Estimates, from a fitted model

Columns: ML-estimated lattice constant a [Å]; ML-estimated highest optical phonon frequency [cm⁻¹]; ML-estimated bulk modulus B [gigapascals]
cubic K3TbF6 (Fm-3m), 8.7 457 34
rhombohedral Si5Mo2 (R-3m), 3.75 444 200
P4/mbm Mg2CrRh5B2, 9.2 549 200
hexagonal V0.12InNb1.88C (P63/mmc), 3.18 627 170
rhombohedral KCdI3 (R-3), 8.1 162 16
hexagonal CsNb6F11 (P6322), 7.6 512 62
P4/nmm MgAgSF, 3.73 391 74
cubic Fe0.2Mn0.8S (Fm-3m), 6.9 320 65
tetragonal Zn0.7Sb0.3O2 (P42/mnm), 5.24 845 150
Pm-3m Mn3Cu0.56Co0.44N0.88, 3.89 588 130
I4/mmm Ce0.15Ca0.85Co1.4175Ir0.4725As2, 4.26 296 80
I4/mcm HoBa8CuGe4, 10.4 188 28
I4/mcm BaAgF3, 4.86 389 56
rhombohedral Cs3.6Rb0.4Ga2Au7 (R-3m), 8.1 198 31
rhombohedral CuPbO3 (R3c), 5.19 593 100
tetragonal LiHo2Si2 (P4/mbm), 7.6 405 77